These calculated values have been blurred a little, so none is exact.

[approximate DFT-r2SCAN] The energy barrier for migration along [1 -1 -1] for Cu_i migration in garnet Y3Al5O12 (No. 230, doubly positive, unpaired electrons: 1) is 0.61 eV.
The approximate DFT-r2SCAN result for the lowest calculated energy vs. the NN pair (charge +2, separation 4.31 Å) of F on O's site next to Zr on In's site in bixbyite In2O3 (Ia-3) is -0.29 eV.
Method: approximate DFT-HSE06; property: charge-state transition level (2+/0) under the CBM; structure: the H_i–N_O center in theta-aluminum oxide (No. 12); value: about 5.93 eV.
In this work, the E(solute at interface) − E(solute in bulk In0.5Al0.5P) for Te in place of P at the interface of In0.5Al0.5P on In0.5Ga0.5P(001) (0.78×10¹⁴ per cm²) at the approximate DFT-r2SCAN level is -0.14 eV.
Method: approximate r2SCAN+rVV10 with HSE06 band edges; property: Φ_Bp; structure: SnS monolayer contacted by Cr(100) (remark: the sheet didn't stay whole; this method failed a lab check: a barrier's change between two contacts, against spectra); value: 1.9 eV.
As for the Sn_In–Mg_In center in indium(III) phosphide (InP), the complex binding energy for Fermi level in the middle of the gap (positive if bound) with approximate DFT-HSE06 comes out at about 0.3 eV.
Next is vacancy-assisted diffusion of substitutional sulfur on oxygen sites in magnesia (MgO) (net charge 0), where approximate DFT-HSE06 puts the highest TS energy among impurity hops at 4.86 eV.
Note on Tl in the Ti matrix (T = 600 K): segregation free energy at grain boundaries (ΔF_seg) with approximate DFT-r2SCAN is about -0.5 eV.
In approximate DFT-HSE06, the 3D migration barrier associated with Ti_i migration in zinc-blende ZnS (No. 216, singly positive, unpaired electrons: 3) (remark: If the spin changes on the way, to 1 unpaired electrons, the barrier in r2SCAN could be as low as 1.22 eV; If the spin changes on the way, to 1 unpaired electrons, the barrier in HSE06 could be as low as 1.34 eV) is about 1.7 eV.
The value we adopt for the approximate r2SCAN+rVV10 with HSE06 band edges conduction band offset ΔE_c (positive if lower in WSSe) of the MoSeTe/WSSe vdW heterojunction is about -0.5 eV.
When CuBS2(101) with a V3Sn(100) overlayer (remark: this method failed a lab check: a barrier's change between two metals on one substrate) is treated with approximate r2SCAN+rVV10 with HSE06 band edges, the Φ_Bn is about 1.1 eV.
The approximate DFT-HSE06 value of the E(solute at interface) − E(solute in bulk GaN) for Cd_Al or Cd_Ga at the AlN/GaN(0001) interface (2.85×10¹⁴ cm⁻²) is about 0.0 eV.
For vacancy-assisted diffusion of substitutional tellurium on silicon sites in 3C-silicon carbide (No. 216, net charge 0) (remark: r2SCAN's barrier changed by +0.47 eV from the smaller supercell to the larger, so it may not be converged in the cell's size; The program warned of excitonic_instability at the lowest form or on the highest hop, so an electronic state may not be the lowest; At the highest saddle the closed shell isn't the lowest electronic state), we find the approximate DFT-HSE06 highest TS energy among impurity hops to be about 5.23 eV.
Approximate DFT-r2SCAN puts the upper limit on E_mig for 3D diffusion for K_i migration in wurtzite beryllia (No. 186, singly positive) at about 1.36 eV.
